Estimated by a model fitted to DFT

ML-predicted HSE06 predicts that an empty N lattice site with the Y_Si substitutional defect as its nearest neighbour in β-Si3N4 in P63/m (remark: shallow levels aren't counted) has a ε(-1/-2) above the valence band maximum of 3.9 eV.
ML-predicted HSE06 predicts that Li substituting for Zr paired with interstitial N at nearest-neighbour distance in monoclinic ZrO2 (remark: shallow levels aren't counted) has a thermodynamic charge transition level (0/-1) from the valence band of 2.07 eV.
surrogate HSE06 gives C at a site normally held by O as a nearest neighbour of one Hf atom in place of a host La atom in hexagonal La2O3 (remark: shallow levels aren't counted) a ε(0/-1) referenced to the valence band edge of 3.36 eV.
surrogate HSE06 gives In on Zn's site next to interstitial Co in wurtzite ZnO (remark: shallow levels aren't counted) a ε(+3/+2) − E_V of 0.7 eV.
ML-HSE06 predicts that Be on Ga's site next to Y on Ga's site in wurtzite GaN in P63mc (remark: shallow levels aren't counted) has a (0/-1) level measured from the valence band maximum of 0.57 eV.
ML-HSE06 predicts that Cu in place of one Ti atom next to Fe at a Ti site in rutile TiO2 (remark: shallow levels aren't counted) has a location of ε(0/-1) above the valence band edge of 0.75 eV.
ML-predicted HSE06 predicts that a complex of Si on the Zr site and interstitial O in HfZrO4 in Pc (an ordered alloy) (remark: shallow levels aren't counted) has an energy of the 0/-2 transition above the valence band top of 2.32 eV.
surrogate HSE06 predicts that O at an interstitial site and one Mn atom in place of a host Al atom side by side in α-Al2O3 (remark: shallow levels aren't counted) has a position of the 0/-1 level above the VBM of 3.52 eV.
surrogate HSE06 predicts that the nearest-neighbour pair of O at an interstitial site and a single Te atom replacing O in monoclinic HfO2 (remark: shallow levels aren't counted) has a thermodynamic charge transition level (+4/+2) from the valence band of 1.47 eV.
ML-estimated HSE06 predicts that a vacancy on the silicon site beside a Ta_Si substitution in 4H-SiC in P63mc (remark: shallow levels aren't counted) has a position of the -1/-2 level above the VBM of 2.25 eV.
surrogate HSE06 gives the As_F-Cl_F pair in CaF2 in Fm-3m (remark: shallow levels aren't counted) a ε(+1/0) − E_V of 3.9 eV.
surrogate HSE06 gives a Ni_i interstitial beside C in place of one O atom in bixbyite Y2O3 (remark: shallow levels aren't counted) a transition level above valence band (+1/0) of 3.03 eV.